Surrogate-model predictions

Compound, Symmetry, Case, Theory, Remark, Result
orthorhombic Si2N2O, -, Sn at a site normally held by Si and the Zn-on-Si substitution on neighbouring sites, surrogate HSE06, -, pair binding energy at total charge -2 0.06 eV
4H-SiC, -, Ba on Si's site next to O on C's site, ML-predicted HSE06, shallow levels aren't counted, transition level above valence band (-1/-2) 3.12 eV
wurtzite AlN, -, C on Al's site next to interstitial O, ML-HSE06, -, fixed-charge binding energy (q = -3) 0.91 eV
Si3N4, P63/m, "migration of interstitial iodine, β-phase, charge -1", estimated r2SCAN, -, hopping barrier for long-range diffusion 0.12 eV
wurtzite ZnO, P63mc, Re-on-Zn substitution and the Ga_O substitutional defect side by side, ML-predicted HSE06, -, pair binding energy (Ga_O(+1) + Re_Zn(+1) → Ga_O–Re_Zn(+2)) 2.1 eV
BAs, -, "Ta_B-V_B pair carrying total charge +2, zinc-blende", ML-predicted HSE06, -, kinetic barrier to long-range diffusion 3.94 eV
InGaZnO4, P2/m, "one Nb atom in place of a host Ga atom immediately neighbouring the Ga monovacancy, an ordered alloy", surrogate HSE06, -, fixed-charge binding energy for Nb_Ga(+2) + v_Ga(-2) → Nb_Ga–v_Ga(0) 2.29 eV
wurtzite GaN, P63mc, complex of F replacing a N atom and substitutional Ti on the Ga sublattice, ML-predicted HSE06, shallow levels aren't counted, location of ε(+2/+1) above the valence band edge 2.27 eV
zinc-blende CdTe, -, C on Te's site next to a vacancy of Te, ML-HSE06, shallow levels aren't counted, 0/-2 transition level relative to the CBM (downward) 0 eV
hexagonal La2O3, P-3m1, Nb on La's site next to a vacancy of La, surrogate HSE06, shallow levels aren't counted, energy of the +2/+1 transition above the valence band top 0.78 eV
"SiGe, ordered as zinc blende (the real alloy is random)", -, N substituting for Si paired with Pd on the Si sublattice at nearest-neighbour distance, ML-predicted HSE06, -, binding energy (positive if they attract) (between neutral defects) 0.54 eV
β-Ga2O3, -, nearest-neighbour configuration of substitutional Zn on the Ga site and one O atom in an interstitial position, ML-estimated HSE06, shallow levels aren't counted, -1/-3 charge-state transition energy above the VBM 3.7 eV
α-quartz SiO2, -, one Sn atom in place of a host Si atom and a single Zn atom replacing Si side by side, ML-estimated HSE06, -, neutral binding energy 0.56 eV
zinc-blende AlAs, -, vacancy-assisted Lu on Al sites (with V_Al) [-3], ML-estimated r2SCAN, -, migration enthalpy 2.15 eV
cubic Sc2O3, Ia-3, La on Sc's site next to Zr on Sc's site, ML-estimated HSE06, -, fixed-charge binding energy (q = +1) 0.08 eV
bixbyite In2O3, -, Ca on In's site next to a vacancy of O, ML-predicted HSE06, shallow levels aren't counted, transition level below conduction band (+2/+1) 2.53 eV
monoclinic ZrO2, P21/c, arsenic atom occupying a zirconium site paired with a missing zirconium atom, ML-predicted HSE06, shallow levels aren't counted, location of ε(+1/0) above the valence band edge 1.65 eV
monoclinic HfO2, -, Cd on Hf's site next to Sc on Hf's site, ML-estimated HSE06, shallow levels aren't counted, ε(+1/0) above the valence band maximum 0.34 eV
anatase TiO2, -, substitutional Li on the Ti site directly beside Y at a site normally held by Ti, estimated HSE06, shallow levels aren't counted, transition level below conduction band (+1/0) 2.71 eV
rutile GeO2, P42/mnm, single Ca atom replacing Ge next to a single Sb atom replacing Ge, ML-predicted HSE06, -, complex binding energy for total charge +1 0.29 eV
α-Al2O3, -, nearest-neighbor pair of interstitial Co and Mg at an Al site, ML-HSE06, shallow levels aren't counted, transition level above valence band (0/-1) 7.12 eV
bulk hexagonal BN, -, Al_B-Ti_B complex, ML-estimated HSE06, shallow levels aren't counted, transition level above valence band (-1/-2) 5.34 eV
zinc-blende GaP, F-43m, In_Ga-Cu_i complex, estimated HSE06, -, binding energy for all-neutral constituents 0.08 eV
LiTaO3, -, "W_int [+3], rhombohedral", ML-estimated HSE06, -, migration barrier 2.72 eV
zinc-blende GaAs, -, 0 state of Ni_Ga–V_Ga pair, ML-predicted r2SCAN, -, kinetic barrier to long-range diffusion 2.27 eV
ZnSe, F-43m, "vacancy-mediated F diffusion, zinc-blende, on Se's site, paired with a vacancy of Se, charge +1", ML-estimated HSE06, -, migration barrier 2.33 eV
MoS2, P63/mmc, "H_i in the +1 charge state, bulk 2H", ML-predicted HSE06, -, migration barrier 0.57 eV
diamond-cubic Ge, Fd-3m, Bi_Ge-Cl_i complex, estimated HSE06, -, energy released by the reaction Bi_Ge(+1) + Cl_i(0) + e⁻ → Bi_Ge–Cl_i(0) 0.41 eV
zinc-blende InP, -, "Y atom at an interstitial site, q = +3", ML-r2SCAN, -, energy barrier for diffusion (excluding formation) 1.65 eV
Cu2O, Pn-3m, 1NN complex of the Mn-on-Cu substitution with Li on the Cu sublattice, ML-estimated HSE06, -, reaction energy gain for Li_Cu(0) + Mn_Cu(+1) → Li_Cu–Mn_Cu(+1) 0.17 eV
alpha-CaF2, -, nearest-neighbour configuration of Hf at a site normally held by Ca and O occupying one F site, ML-estimated HSE06, shallow levels aren't counted, (+3/+2) level measured from the valence band maximum 1.16 eV
silicon, -, interstitial Ga atom in charge state 0, surrogate r2SCAN, -, long-range migration barrier 1.16 eV